Wherever a method is named below, the value is a machine-learned estimate of what it would give, not a calculation or measurement. Some random noise has been added.

With the estimated HSE06 functional, the pair binding energy (energy of the isolated neutral defects minus that of the neutral pair) for Ga on a host lattice site in the first coordination shell of the Ru interstitial in germanium works out to about 0.7 eV.
In estimated HSE06, the pair binding energy (energy of the isolated neutral defects minus that of the neutral pair) associated with one Fe atom in place of a host Ge atom and Y at a site normally held by Ge on neighbouring sites in SiGe is about 1.2 eV.
The estimated HSE06 value of the defect-pair binding energy for Al occupying one W site and Zr at a site normally held by W on neighbouring sites in monolayer WS2 (remark: all defects neutral) is 1.1 eV.
The short answer is that the estimated HSE06 sequential binding energy (energy with which the preformed neutral cluster holds one further neutral interstitial) for the defect in Si (Fd-3m) made by adding interstitial vanadium to a vacancy decorated with two Ge on adjacent substitutional sites is 3.17 eV.
Evaluating the neutral-state binding energy for the product of a single Co interstitial falling into a vacancy left by a missing Ge atom in germanium with estimated HSE06 gives 3.3 eV.
The predicted binding energy (drop in energy from two distant neutral defects to one neutral pair) for a vacancy on the Ce sublattice and substitutional Ba on the Ce site in adjacent positions in the CeO2 lattice, using estimated HSE06, is -0.1 eV.
Evaluating the binding energy (separated minus paired, all defects neutral) for Ga on a host lattice site and a substitutional Br atom side by side in Si with estimated HSE06 gives 2.24 eV.
When the Cu(001)/FeSi-type CoSi(110) boundary decorated with 5.5 atoms/nm² of Ti (remark: this method has passed no lab check, and failed one on pairs that react) is treated with estimated r2SCAN+rVV10, the separation energy per unit area (after relaxation, impurity kept on the side that minimizes the energy) is about 3.3 J/m².
The table lists the estimated r2SCAN relaxed separation work for Pd(001) bonded to tungsten carbide-type MoC(10-10) with 2.7 Cl atoms per square nanometre in between (remark: not checked against measurements) as 1.8 J/m2.
Turning to an interface between amorphous Zr0.9Al0.1O1.95 and Si(001) containing an extra Mn atom between lattice sites (remark: an idealized interface; a learned potential made the glass), the estimated r2SCAN segregation energy per dopant atom amounts to about -0.20 eV.
We consider CaF2 (Fm-3m) containing Mg at a site normally held by Ca and the N-on-F substitution as nearest neighbours, for which the estimated HSE06 complex binding energy (sum of the two neutral formation energies minus that of the neutral pair) is 0.5 eV.
For the Sr_Zn substitutional defect and a vacant Se site side by side in zinc-blende ZnSe (remark: all defects neutral), the estimated HSE06 defect-pair binding energy is 1.80 eV.
Q: What is the estimated HSE06 pair binding energy (energy of the isolated neutral defects minus that of the neutral pair) for Hf at a site normally held by Si immediately neighbouring one F atom in an interstitial position in Si? A: 1.5 eV.
